Estimates from a network trained on simulations for known or invented materials:

[ML-r²SCAN] orthorhombic Hf5Rh6Au (Immm, orthorhombic): ΔEf = -0.90 eV/atom
[ML-r²SCAN] tetragonal CsCu2F4 (I41/a, tetragonal): ΔEf = -2.00 eV/atom
[ML-r²SCAN] tetragonal Zr10In3Sb3 (P4/mmm, tetragonal): ΔEf = -0.57 eV/atom
[ML-r2SCAN+rVV10] Cs4La3YSe8 (R-3m): ΔEf = -2.09 eV/atom
[ML-r2SCAN+rVV10] PdC8O2Br2H10Rh2 (P-1): ΔEf = -0.24 eV/atom
[ML-r²SCAN] cubic Y2Hf2Zn3Rh5 (Im-3m, cubic): ΔEf = -0.75 eV/atom
[ML-PBE0] cubic Sr3MgH8 (Pm-3m, cubic): ΔEf = -0.45 eV/atom
[ML-r²SCAN] orthorhombic Tm5ZrIr2Rh4 (Cmmm, orthorhombic): ΔEf = -1.00 eV/atom